trigonal Cs2UF6 (P-3m1) was studied in ML-r²SCAN+U, where its total magnetic moment per atom equals 0.208 μB/atom.
Within ML-HSE, Zr3Cr9Sn9Ge6O41 (P41) is found to have a total magnetic moment per atom of 0.001 μB/atom.
Within ML-r²SCAN, hexagonal GaTc3C8 (P-6m2) is found to have a total magnetic moment per atom of 0.000 μB/atom.
monoclinic NiScO2 (C2/m) was studied in ML-HSE, where its total magnetic moment per atom equals 0.000 μB/atom.
Within ML-r²SCAN, orthorhombic Au9Sn (Cmc21) is found to have a total magnetic moment per atom of 0.000 μB/atom.
Within ML-HSE, orthorhombic Sm2ScSbO7 (Imma) (remark: 4f moments left out) is found to have a total magnetic moment per atom of 0.000 μB/atom.
C13H13FCuN2O3 (P-1) was studied in ML-r²SCAN+rVV10, where its total magnetic moment per atom equals 0.004 μB/atom.
rhombohedral TiZnSc2O6 (R3m) was studied in ML-r²SCAN+U, where its total magnetic moment per atom equals 0.000 μB/atom.